Neural-network predictions for real and hypothetical materials (not calculations).

| crystal | theory | interfacial distance [angstrom] |
|---|---|---|
| Rh(111) on MgTiO3(0001) (ilmenite structure) | ML-r2SCAN+rVV10 | 2.20 |
| film of Cu (001) on SiO₂ (110) (rutile type) | ML-r2SCAN+rVV10 | 1.88 |
| film of Bi (0001) on ruthenium diboride-type OsB₂ (210) | ML-r2SCAN+rVV10 | 1.54 |
| film of Pt (001) on Ti-terminated 312 MAX-type Ti₃SiC₂ (0001) | ML-r2SCAN+rVV10 | 2.02 |
| film of Sb (0001) on orthorhombic perovskite-type NaTaO₃ (010) | ML-r2SCAN+rVV10 | 2.68 |
| Pb(111) on SrVO3(110) (cubic perovskite structure) | ML-r2SCAN+rVV10 | 2.46 |
| Ni(001) on TaSi2(11−21) (C40 structure) | ML-r2SCAN+rVV10 | 1.59 |
| film of Al₃Sc (111) on orthorhombic perovskite-type LaInO₃ (001) | ML-r2SCAN+rVV10 | 1.36 |
| CuAu(101) on SrO(110) (rock salt structure) | ML-r2SCAN+rVV10 | 2.43 |
| Cu(111) on GaPO4(01−12) (berlinite structure) | ML-r2SCAN+rVV10 | 1.75 |
| W(110) on MoB2(10−14) (rhombohedral MoB2 structure) | ML-r2SCAN+rVV10 | 1.83 |
| film of Li (110) on spinel-type MgGa₂O₄ (001) | ML-r2SCAN+rVV10 | 1.50 |
| film of NiAl (110) on sinoite-type Si₂N₂O (110) | ML-r2SCAN+rVV10 | 1.91 |
| film of Rh (111) on rutile-type MgF₂ (101) | ML-r2SCAN+rVV10 | 2.29 |
| film of Ca (001) on tugarinovite-type MoO₂ (010) | ML-r2SCAN+rVV10 | 0.97 |
| film of Al (111) on V-terminated aluminium diboride-type VB₂ (0001) | ML-r2SCAN+rVV10 | 2.10 |
| film of Pd (111) on TaN-terminated TaN (112̄1) (ε-TaN type) | ML-r2SCAN+rVV10 | 2.05 |
| film of Li (110) on ZrO₂ (1̄11) (baddeleyite type) | ML-r2SCAN+rVV10 | 1.18 |
| film of NiAl (110) on Si-terminated FeSi-type CoSi (111) | ML-r2SCAN+rVV10 | 1.42 |
| film of Co (0001) on pseudobrookite-type Ta₃N₅ (110) | ML-r2SCAN+rVV10 | 1.48 |
| film of Tl (0001) on Sr-terminated orthorhombic perovskite-type SrHfO₃ (010) | ML-r2SCAN+rVV10 | 2.93 |
| film of La (111) on scheelite-type LiYF₄ (112) | ML-r2SCAN+rVV10 | 2.06 |
| film of Sb (0001) on spinel-type ZnGa₂O₄ (001) | ML-r2SCAN+rVV10 | 2.19 |
| film of Ti (0001) on Co2Si-type Ni₂Si (101) | ML-r2SCAN+rVV10 | 1.77 |
| film of AgMg (110) on rock salt-type NbC (001) | ML-r2SCAN+rVV10 | 2.44 |
| film of Cu₃Au (111) on aluminium diboride-type ScB₂ (101̄1) | ML-r2SCAN+rVV10 | 1.90 |
| RuAl(110) on ZnAl2O4(001) (spinel structure) | ML-r2SCAN+rVV10 | 2.02 |
| film of Rh (111) on TaN (112̄0) (ε-TaN type) | ML-r2SCAN+rVV10 | 1.92 |
| film of Co (0001) on rock salt-type ZrN (110) | ML-r2SCAN+rVV10 | 2.16 |
| film of Hf (0001) on rhombohedral perovskite-type LaAlO₃ (101̄4) | ML-r2SCAN+rVV10 | 1.37 |
| film of Ag (001) on rock salt-type TaC (110) | ML-r2SCAN+rVV10 | 2.19 |
| film of Sn (100) on In₂O₃ (011̄2) (corundum type) | ML-r2SCAN+rVV10 | 2.18 |